Surrogate-model predictions

Calculations on Se substituting for Si next to the Ga-on-C substitution in 4H-SiC with ML-HSE06 (remark: shallow levels aren't counted) yield a transition level above valence band (+2/+1) of 0.23 eV.
With estimated HSE06, we obtain for Fe_i^+1 in WSe2 (bulk 2H) a migration barrier of 0.81 eV.
With ML-DFT-r2SCAN, we obtain for interstitial vanadium diffusion in ordered zinc-blende Si₀.₅Ge₀.₅ (neutral charge state) a migration barrier of 1.34 eV.
Calculations on Ca in place of one Ge atom beside substitutional As on the O sublattice in rutile GeO2 in P42/mnm with estimated HSE06 yield a pair binding energy (As_O(-1) + Ca_Ge(-2) → As_O–Ca_Ge(-3)) of -0.92 eV.
Calculations on iron migration by the vacancy mechanism in GaAs in F-43m (zinc-blende, on Ga's site, paired with a vacancy of Ga, charge -5) with estimated r2SCAN yield a hopping barrier for long-range diffusion of 1.9 eV.
With ML-HSE06, we obtain for Mg substituting for Al directly beside the Al_N substitutional defect in wurtzite AlN (remark: shallow levels aren't counted) a location of ε(+4/+3) above the valence band edge of 0.64 eV.
With ML-HSE06, we obtain for Se on O's site next to a vacancy of O in alpha-Al2O3 in R-3c a binding energy (positive if they attract) (Se_O(0) + v_O(0) → Se_O–v_O(0)) of 0.72 eV.
Calculations on Be on Hf's site next to Ta on Hf's site in hafnon, HfSiO4 with estimated HSE06 (remark: shallow levels aren't counted) yield a -2/-3 ionization level above the VBM of 6.37 eV.
Calculations on As_i in the +1 charge state in MgO (rock-salt) with estimated r2SCAN yield a hopping barrier for long-range diffusion of 1.08 eV.
With ML-predicted HSE06, we obtain for the Co interstitial and the Ag-on-Cd substitution side by side in cubic CdTe (remark: shallow levels aren't counted) a +1/0 thermodynamic level (from VBM) of 0.52 eV.
With estimated HSE06, we obtain for the nearest-neighbour pair of Mn at a site normally held by In and a single Zn atom replacing In in c-In2O3 a pair binding energy for a Fermi level at the host's own trapped hole's level of -0.01 eV.
Calculations on the 1NN complex of the As_Y substitutional defect with an extra Y atom between lattice sites in bixbyite Y2O3 with estimated HSE06 yield an energy lowering upon pairing, As_Y(-2) + Y_i(0) → As_Y–Y_i(-2) of 3.69 eV.
Calculations on a complex of Al replacing a Hf atom and P in place of one O atom in monoclinic HfO2 in P21/c with estimated HSE06 yield a binding energy of the pair in charge state +4 of 3.69 eV.
With ML-HSE06, we obtain for the Mn_i defect with the Ba_Zr substitutional defect as its nearest neighbour in monoclinic ZrO2 a E_B (neutral) of 4.26 eV.
With ML-estimated HSE06, we obtain for the Mn interstitial next to the Be_i defect in wurtzite GaN in P63mc a stabilization energy of the pair in Be_i(+2) + Mn_i(+1) → Be_i–Mn_i(+3) of -0.55 eV.
Calculations on interstitial hydrogen next to an extra, interstitial lithium atom in α-quartz SiO2 with ML-predicted HSE06 (remark: shallow levels aren't counted) yield a +2/0 thermodynamic level (from VBM) of 3.59 eV.
Calculations on the B-on-Si substitution with the S-on-Si substitution as its nearest neighbour in silicon with ML-estimated HSE06 yield a stabilization energy of the pair in B_Si(-1) + S_Si(+2) → B_Si–S_Si(+1) of 0.8 eV.
With estimated r2SCAN, we obtain for diffusing Cd interstitials, q = +2 in In0.5Ga0.5As, with In and Ga in alternate (001) planes (the real alloy is mostly random) a migration barrier of 0.67 eV.
With ML-estimated HSE06, we obtain for C on O's site next to interstitial K in hexagonal La2O3 (remark: shallow levels aren't counted) a transition level above valence band (+7/+5) of 2.33 eV.
With surrogate HSE06, we obtain for an Y atom occupying a Si site beside Ge on the Si site in β-Si3N4 (remark: shallow levels aren't counted) a E_C − ε(0/-1) of 4.85 eV.
With ML-predicted HSE06, we obtain for the Te_As-Ti_Al complex in zinc-blende AlAs (remark: shallow levels aren't counted) a transition level above valence band (+2/+1) of 0.46 eV.
With ML-estimated r2SCAN, we obtain for the +1 state of Mn on interstitial sites in Ge (diamond-cubic) a kinetic barrier to long-range diffusion of 0.34 eV.
Calculations on silver replacing a boron atom paired with sulfur at a nitrogen site in BN in F-43m with ML-predicted HSE06 yield a fixed-charge binding energy (q = +1) of 1.01 eV.
Calculations on Mn on Hf's site next to interstitial Li in HfZrO4 in Pc (an ordered alloy) with ML-predicted HSE06 yield a binding energy of the pair in charge state +1 of 0.28 eV.
Calculations on I at a site normally held by P adjacent to one Ga atom in place of a host P atom in zinc-blende InP in F-43m with estimated HSE06 yield a charge-neutral pair binding energy of 1.68 eV.
With ML-HSE06, we obtain for a single S atom replacing C directly beside an interstitial N atom in C in Fd-3m a binding energy with pair and constituents neutral of 3.67 eV.
With surrogate HSE06, we obtain for a germanium atom occupying a zinc site paired with an oxygen atom at an interstitial site in InGaZnO4 in P2/m (an ordered alloy) a binding energy (positive if they attract) (Ge_Zn(+2) + O_i(-2) → Ge_Zn–O_i(0)) of 1.78 eV.
With ML-HSE06, we obtain for a single Co interstitial immediately neighbouring the H interstitial in rutile SnO2 a binding energy of the pair in charge state +2 of -0.16 eV.
Calculations on Ga_int in the +3 charge state in LiTaO3 (rhombohedral) with ML-estimated HSE06 yield a rate-limiting migration barrier of 1.99 eV.
Calculations on a N_O substitution paired with Ni substituting for Be in wurtzite BeO in P63mc with ML-estimated HSE06 (remark: shallow levels aren't counted) yield a transition level above valence band (+1/0) of 1.83 eV.
With ML-estimated r2SCAN, we obtain for the +2 state of interstitially diffusing Zn in Cu2O (cuprite) a migration barrier of 0.32 eV.
With ML-HSE06, we obtain for Nb on the La site next to Y at an Al site in rhombohedral LaAlO3 (remark: shallow levels aren't counted) a ε(+1/0) referenced to the valence band edge of 3.96 eV.